Approximate values from a learned model (not simulated directly).

[ML-r2SCAN+rVV10 with HSE06 band edges] monolayer SnO/Sn(100) interface (remark: this method failed a lab check): electron barrier = 1.8 eV
[ML-r²SCAN] amorphous Al54Hf26Zr12Si8 oxide (remark: a learned potential made the glass): static dielectric constant = 12
[ML-r²SCAN] N3Ni2TiV4 (R-3m, rhombohedral): resistivity at 300 K = 59 μΩ cm
[ML-r2SCAN with HSE06 band edges] Ag2CdGa2S8Zn3 (P1, triclinic), Ga vacancy defect (VGa) (remark: further charges may be stable): transition level above valence band (+1/0) = 0.9 eV
[ML-r2SCAN with hybrid band edges] amorphous Hf0.7Ti0.3O1.45N0.36 on GaSb (remark: a learned potential made the glass; this method failed a lab check): electron barrier = 1.3 eV
[ML-HSE06 + SOC] In0.125Al0.3125Ga0.5625As0.375P0.625–In0.5Ga0.5P heterointerface on GaAs(001) (remark: this method failed a lab check): hole barrier from the first layer into the second = 0.1 eV
[ML-r²SCAN] Al6Ba2CaO12 (P-62m, hexagonal): shear modulus = 61 GPa
[ML-r²SCAN] Ba5CoPt2 (I4/mcm, tetragonal): predicted band gap = 0.0 eV
[ML-HSE06 + SOC] AlSb–In0.5625Ga0.4375As0.5Sb0.5 heterointerface on GaSb(001) (remark: this method failed a lab check): hole barrier from the first layer into the second = -0.2 eV
[ML-r²SCAN] Zr2Pd/AlAs(001) Schottky junction: interface energy = 0.1 J/m²
[ML-r²SCAN] Sr2Al2S6 (P21/c), neutral S vacancy, S-rich: formation energy = 0.7 eV
[ML-r2SCAN+rVV10] tetragonal CoPt(101)/monoclinic As2Se3(010) interface (remark: this method failed a lab check): work of separation = 1.5 J/m²
[ML-r2SCAN+rVV10] PTa3 (Pm-3n, cubic), (111) surface: work function = 3.9 eV
[ML-r²SCAN] CaN (Fm-3m, cubic), neutral Ca vacancy defect (VCa), Ca-rich limit: formation energy = 4.1 eV
[ML-r2SCAN with HSE06's shift] antimony-tellurium-sulfur glass (50 at.% Sb, 42 at.% Te and 8 at.% S) (remark: a learned potential made the glass; this method failed a lab check): predicted Tauc gap = 0.5 eV
[ML-HSE06] Cl2FY2 (C2/m, monoclinic): predicted band gap = 1.2 eV
[ML-r2SCAN+rVV10 with HSE06 band edges] hexagonal Co(0001)/tetragonal SrWO4(101) (remark: this method failed a lab check): electron barrier = 1.9 eV
[ML-r²SCAN] silicon-oxygen glass (87 at.% Si and 13 at.% O, density 2.226 g/cm³) (remark: a learned potential made the glass): static dielectric constant = 14
[an ML model of a dielectric-dependent hybrid + SOC] β-Ga2O3–β-Al1.25In0.5Ga0.25O3 heterointerface on β-AlIn0.25Ga0.75O3(010) (remark: this method failed a lab check): hole barrier from the first layer into the second = 0.1 eV
[ML-r2SCAN+D3] germanium-antimony-tellurium-selenium glass (49 at.% Ge, 23 at.% Sb, 18 at.% Te and 10 at.% Se) (remark: a learned potential made the glass): formation energy = 0.0 eV/atom
[ML-r²SCAN] BaY2F8 (BYF) (C2/m, monoclinic), (130) surface: surface energy = 0.6 J/m2
[ML-r2SCAN+rVV10] Hf24.5Mg13.2O62.3 glass (remark: a learned potential made the glass): density = 7.9 g/cm³
[ML-r2SCAN+rVV10] BaAuSn2As (Cmcm), (130) surface: work function = 3.6 eV
[ML-HSE06] B8P8RuSi15 (C2, monoclinic): predicted band gap = 0.9 eV
[ML-r2SCAN+rVV10] Ag10Cd2Ge5Mg3Te20 (P1, triclinic), 300 K: isotopically pure lattice thermal conductivity = 0.5 W/(m K)
[ML-r2SCAN+rVV10] Si15.6P9Al6.3Ga2.3O66.7 glass (remark: a learned potential made the glass): formation energy = -2.8 eV/atom
[ML-HSE06] Cs4F2Se (Cmcm, orthorhombic): predicted band gap = 2.8 eV
[ML-r²SCAN] Fe16Mn4Si8Ti3Zr (Pm, monoclinic), (10-3) surface: work function = 4.3 eV
[ML-r²SCAN] Au3BaO4 (P21/m, monoclinic): predicted band gap = 0.0 eV
[ML-r²SCAN] amorphous SiO2/HfO2 with an oxide layer of 50% Sn and 50% Dy (remark: a learned potential made the glass; this method failed a lab check; the HfO2 is largely crystalline): threshold shift = -0.20 V
[ML-r²SCAN] Ga3InN22P9Y3 (I-42d, tetragonal), (110) surface: ionization potential = 5.3 eV
[ML-r2SCAN, from the Fermi surface] AuHf4Te24Tm10 (C2/m, monoclinic): mean plasma frequency = 1.3 eV